# Machine-learning estimates (not calculations)

Task: estimate the ML-r2SCAN+rVV10 result for Zn(0001) on a BaWO4(001) (scheelite type) substrate.
Answer: interfacial distance 2.67 Å

Q: What does ML-r2SCAN+rVV10 give for In(101) on a PtSi(210) (MnP type) substrate?
A: The interfacial distance is 1.89 Å.

Q: What does ML-r2SCAN+rVV10 give for Pd(001) on a K-terminated KMgF3(001) (cubic perovskite type) substrate?
A: The interfacial distance is 2.90 Å.

Q: What does ML-r2SCAN+rVV10 give for Ni(111) on a MoB2(01−12) (rhombohedral MoB2 type) substrate?
A: The interfacial distance is 1.66 Å.

Q: What does ML-r2SCAN+rVV10 give for Ag(001) on a Ti-terminated TiB2(0001) (aluminium diboride type) substrate?
A: The interfacial distance is 2.31 Å.

Q: What does ML-r2SCAN+rVV10 give for Os(0001) on a ZrC(110) (rock salt type) substrate?
A: The interfacial distance is 1.67 Å.

Q: What does ML-r2SCAN+rVV10 give for Ga(010) on a Sc-terminated ScB2(0001) (aluminium diboride type) substrate?
A: The interfacial distance is 2.31 Å.

Task: estimate the ML-r2SCAN+rVV10 result for Ir(001) on La-ended La2SiO5(010) (X1 oxyorthosilicate structure).
Answer: interfacial distance 2.05 Å